Task: estimate the ML-r2SCAN+U+rVV10 result for MgRh2F12 (P-1, #2) (at T = 300 K).
Answer: monoisotopic lattice thermal conductivity 1.9 W m-1 K-1

Q: What does ML-r2SCAN give for AlI3 (Fddd, #70) (temperature: 300)?
A: The r2SCAN-BTE orientationally averaged lattice thermal conductivity at 300 K in the isotopically pure limit is 0.5 W m-1 K-1.

Q: What does ML-r2SCAN+rVV10 give for BaCu2SnSeS3 (P1, #1) (at T = 300 K)?
A: The monoisotopic lattice thermal conductivity is 1.1 W m-1 K-1.

Q: What does ML-r2SCAN give for ordered SrThAs1.5P7.5 (Pmc2_1, #26)?
A: The r2SCAN-BTE orientationally averaged lattice thermal conductivity at 300 K in the isotopically pure limit is 1.5 W m-1 K-1.

Task: estimate the ML-r2SCAN result for YCd2SbO6 (R3, #146).
Answer: r2SCAN-BTE orientationally averaged lattice thermal conductivity at 300 K in the isotopically pure limit 5 W m-1 K-1

Task: estimate the ML-r2SCAN+rVV10 result for Cd3Ga6Pb4CN14 (Pmn2_1, #31) (temperature: 300).
Answer: r2SCAN-BTE orientationally averaged lattice thermal conductivity at 300 K in the isotopically pure limit 8 W m-1 K-1

Q: What does ML-r2SCAN give for Ba3Mn2Ta2O12 (Pn-3m, #224) (at T = 300 K)?
A: The monoisotopic lattice thermal conductivity is 9 W m-1 K-1.

Q: What does ML-r2SCAN give for ThMgAsN (P3m1, #156) (at T = 300 K)?
A: The monoisotopic lattice thermal conductivity is 10 W m-1 K-1.